- MnAu2Se4 (P4_122): ML-r2SCAN states at the Fermi level 0.298 per eV per atom
- GaY3 (Pnma): ML-r2SCAN states at the Fermi level 0.504 per eV per atom
- RhCu4Er (F-43m): ML-r2SCAN states at the Fermi level 0.495 per eV per atom
- Ag6SrP4 (I4/mmm): ML-r2SCAN states at the Fermi level 0.241 per eV per atom
- Ti16V5Sc3 (P2): ML-r2SCAN+U states at the Fermi level 0.90 per eV per atom
- Cr4MgSe8 (C2/m): ML-r2SCAN states at the Fermi level 0.366 per eV per atom
- Au5Pd6SnGa6Ba5 (Cmcm): ML-r2SCAN states at the Fermi level 0.429 per eV per atom
- Ti2Ge3Te4Pd5 (Pnma): ML-r2SCAN states at the Fermi level 0.330 per eV per atom
- S2Cu3Ga5 (Cmc2_1): ML-r2SCAN states at the Fermi level 0.191 per eV per atom
- Rh4Ir3In6Zn3Mg12 (C2): ML-r2SCAN states at the Fermi level 0.338 per eV per atom
- Rh7Mg2 (C2/m): ML-r2SCAN states at the Fermi level 0.95 per eV per atom
- Ta4CoPd2 (R-3m): ML-r2SCAN states at the Fermi level 0.74 per eV per atom
- Mn2La5O12 (C2/m): ML-r2SCAN states at the Fermi level 0.380 per eV per atom
- Co7Eu2Ca2Sb6 (P-3m1): ML-r2SCAN states at the Fermi level 0.616 per eV per atom
- AlRhAs (P1): ML-r2SCAN+rVV10 states at the Fermi level 0.214 per eV per atom
- Ni2ZrGe (R-3m): ML-r2SCAN states at the Fermi level 0.661 per eV per atom
- Ta4AuSi2As (P-6m2): ML-r2SCAN states at the Fermi level 0.347 per eV per atom
- Al2InZnBa (Imm2): ML-r2SCAN states at the Fermi level 0.341 per eV per atom
- Cu2ScGe2 (I4/mmm): ML-r2SCAN states at the Fermi level 0.213 per eV per atom
- NiMg4Sr (Pmma): ML-r2SCAN states at the Fermi level 0.558 per eV per atom
- Fe2Li5B6 (R-3m): ML-r2SCAN states at the Fermi level 0.228 per eV per atom
- Pd5NiTi6 (C2/m): ML-r2SCAN states at the Fermi level 0.82 per eV per atom
- AlPt5Sb (P4/mmm): ML-r2SCAN states at the Fermi level 0.154 per eV per atom
- Al2Ta2Ba (Fddd): ML-r2SCAN states at the Fermi level 0.634 per eV per atom